| formula | space group | theory | result |
|---|---|---|---|
| Mo2CrIr5 | Amm2 | ML-r²SCAN | L* value 82.8 |
| tetragonal Sr4Fe4F19 | I-4m2 | ML-r2SCAN+U+rVV10 | E(VB) − E(VB−1) in the spin channel of the valence-band maximum 1.252 eV |
| hexagonal ScCo(CN)6 | P63/mmc | ML-r²SCAN | hole effective mass in the ab plane 7.7 mₑ |
| tetragonal Fr4GeS4 | P42/nmc | ML-r2SCAN+rVV10 shifted to the HSE06 gap | refractive index at 589 nm (E ⊥ c) 2.05 |